A fitted model's guesses for possibly hypothetical materials:

ML-r²SCAN+rVV10 with HSE06 band edges gives the HfSi2(021)/MgRh2O4(100) interface (remark: this method failed a lab check) a barrier height ΦBn of 1.58 eV.
ML-r²SCAN+rVV10 with HSE06 band edges predicts that the Nb2C(100)/CsPbF3(100) interface (remark: this method failed a lab check) has a barrier height ΦBn of 1.30 eV.
ML-r²SCAN+rVV10 with HSE06 band edges gives the Ti(10-10)/Mg2Sn(110) interface (remark: this method failed a lab check) a barrier height ΦBn of 0.07 eV.
ML-r²SCAN+rVV10 with HSE06 band edges gives the TaO2(100)/KAuO2(010) interface (remark: this method failed a lab check) a barrier height ΦBn of 2.10 eV.
ML-r²SCAN+rVV10 with HSE06 band edges gives Fm-3m HoS(100) on R-3m NaInS2(10-14) (remark: this method failed a lab check; 4f levels left out) a barrier height ΦBn of -0.06 eV.
ML-r²SCAN+rVV10 with HSE06 band edges predicts that the Ni3B(011)/CaS(100) interface (remark: this method failed a lab check) has a barrier height ΦBn of 1.06 eV.
ML-r²SCAN+rVV10 with HSE06 band edges predicts that the CuAl2(110)/Ba3TiS5(001) interface (remark: this method failed a lab check) has a barrier height ΦBn of 0.49 eV.
ML-r²SCAN+rVV10 with HSE06 band edges gives the MgAg(110)/MnF2(100) interface (remark: this method failed a lab check) a barrier height ΦBn of 1.78 eV.